{"compound": "Ga2 O1 Sc4", "space_group": "I4/mmm", "method": "ML-r2SCAN", "highest plasma frequency [eV]": 1.6}
{"compound": "Zn0.25Mg0.75S0.4375Te0.5625/Cd0.4375Mg0.5625Se on InP(001)", "method": "ML-HSE06 with spin–orbit coupling", "estimated first layer's gap [eV]": 2.5}
{"compound": "Ca1 F2 La1 O4 P1", "space_group": "Cc", "method": "ML-r²SCAN with spin–orbit coupling", "r2SCAN gap with the coupling [eV]": 5.6}
{"compound": "Pd2 Se6 V1", "space_group": "P-3m1", "method": "ML-r2SCAN", "density [g/cm³]": 6.4}